Machine-learning estimates, not calculations

Compound	Functional	Remark	Result
Fd-3m YPt2(110) on P63/mmc Ti2GaC(0001)	ML-r2SCAN+rVV10	-	work of separation (WoS) 4.37 J m-2
P63/mmc C(0001) on F-43m TmNiSb(100)	ML-r2SCAN+rVV10	this method failed a lab check: work of separation	work of separation (WoS) 0.68 J m-2
Hf(0001) coating on TaC(001) (rock salt structure)	ML-r2SCAN+rVV10	this method has passed no lab check, and failed one on pairs that react	interfacial cleavage energy 3.57 J m-2
antiperovskite Ti3AlN(110)/cubic CsAu(110)	ML-r2SCAN+rVV10	this method failed a lab check: work of separation	work of separation (WoS) 1.64 J m-2